In place of calculations or measurements, all entries below give a machine-learned model's estimate of what the named method would yield. Some random noise has been added.

The segregation energy (minimum dopant energy over interface sites minus its energy within the semiconductor) for the Si_Ge substitutional defect where VSi2 meets Ge(110) (remark: an idealized interface), according to ML-predicted r2SCAN, is about -0.2 eV.
For the Ag interstitial with an extra Nb atom between lattice sites as its nearest neighbour in germanium, we find the ML-predicted HSE06 binding energy (neutral pair relative to its separate neutral parts, positive if bound) to be 1.1 eV.
ML-predicted HSE06 predicts the defect-pair binding energy for one Sc atom in an interstitial position immediately neighbouring the S interstitial in SiGe, ordered as zinc blende (the real alloy is random) (remark: all defects neutral) to be about 1.2 eV.
Method: ML-predicted r2SCAN; property: bulk-to-interface transfer energy (dopant energy at the best interface site minus that in the semiconductor); structure: the W (bcc)/Si(001) heterointerface hosting a single Nb interstitial (remark: an idealized interface); value: -2.3 eV.
The ML-predicted r2SCAN number for the interface segregation energy (referenced to the dopant inside the semiconductor, negative if the best interface site attracts it) of Sn substituting for Si at the interface of amorphous In0.8Nb0.2O1.7 on Si(001) (remark: an idealized interface; a learned potential made the glass) is 0.0 eV.
This section concerns Ag(001) bonded to polar orthorhombic hafnia-type ZrO2(100) with C at a coverage of 2/3 ML in between (remark: this method failed a lab check: a work of adhesion's change between two substrates), whose relaxed adhesion energy (work per area to split the interface, minimized over which surface keeps the impurity) in ML-predicted r2SCAN+rVV10 is 0.4 J/m².
ML-predicted HSE06 | C substituting for Ge and the Zr interstitial on neighbouring sites in SiGe, ordered as zinc blende (the real alloy is random) | neutral binding energy (referenced to the two isolated neutral defects, positive if pairing is favoured) | about 0.34 eV
Result for Se on the P sublattice adjacent to Ta on the In sublattice in zinc-blende InP, ML-predicted HSE06 level, pair binding energy (neutral charge states, negative if unbound): about 0.2 eV.
With exchange and correlation described by ML-predicted HSE06, the pair stabilization energy (energy saved by combining two neutral defects into a neutral complex) for C on the Si sublattice with a vacancy left by a missing Si atom as its nearest neighbour in ZrSiO4 (I41/amd) is 0.4 eV.
What does ML-predicted r2SCAN give for the relaxed work of separation of an interface holding 5.8 atoms of S per square nanometre between Cr(110) and Ta-ended TaN(10-12) (tungsten carbide structure) (remark: not checked against measurements)? about 2.7 J/m².
The entry for the Ag(111)/rock salt-type TiN(110) boundary decorated with N at 0.55 monolayer coverage (remark: this method has passed no lab check, and failed one on pairs that react) records the ML-predicted r2SCAN+rVV10 separation energy per unit area (after relaxation, impurity kept on the side that minimizes the energy) as 1.5 J/m2.
ML-predicted HSE06 binding energy (energy released when two neutral defects form a neutral pair) for an empty O lattice site in the first coordination shell of substitutional Fe on the Zr site in Hf0.5Zr0.5O2 in hafnia's polar orthorhombic form, with Hf and Zr in alternate (001) planes: 4.0 eV.
For the 1NN complex of one Au atom in an interstitial position with Ti at a site normally held by Hf in HfO2 (Pca21), ML-predicted HSE06 gives the binding energy (separated minus paired, all defects neutral) as 1.7 eV.
Note on the WGe2/Si(111) interface with the Nb_i defect (remark: an idealized interface): segregation energy (negative when the best interface site is more stable than a site inside the semiconductor) with ML-predicted r2SCAN is -1.9 eV.
Using ML-predicted HSE06, we find that the pair binding energy (neutral charge states, negative if unbound) for a single Cu interstitial and W occupying one Si site on neighbouring sites in SiGe, ordered as zinc blende (the real alloy is random) is 1.7 eV.
